## orthorhombic magnesium silicon phosphide [Pmc2$_1$]
ML-r2SCAN meta-GGA results
total (electronic + ionic) dielectric constant: 9.9

## monoclinic LuNb$_3$O$_9$(10-1) surface [P2$_1$/m], from the bulk band edges
ML-HSE06 hybrid DFT results
valence band maximum below the vacuum level: 7.64 eV

## Nb$_{0.7}$Y$_{0.3}$O$_{2.2}$ in contact with In$_2$AsP
ML-r²SCAN with hybrid band edges results
remark: a learned potential made the glass; this method failed a lab check
ΔE$_c$ (barrier for electrons): 1.93 eV

## CuRuSe4 [P21/c], Se migration by the interstitial mechanism, path: the easiest
ML-r²SCAN on a learned potential's paths results
barrier height for migration: 0.30 eV

## FeRhIn2 [I4/mmm], (101) surface
ML-r2SCAN meta-GGA results
electron work function: 4.24 eV

## trigonal AlV$_2$Si$_4$N$_9$(10-10) surface [P3m1]
ML-r2SCAN meta-GGA results
surface energy σ: 2.47 J/m2

## monoclinic Sr$_4$Cu$_2$O$_7$(101) surface [P2$_1$/c]
ML-r²SCAN+U results
surface energy σ: 0.91 J/m2

## hexagonal CaAgP(10-10)/rhombohedral boron subarsenide (0001)
ML-r²SCAN+rVV10 with HSE06 band edges results
barrier height for holes going from CaAgP to B$_6$As: 2.04 eV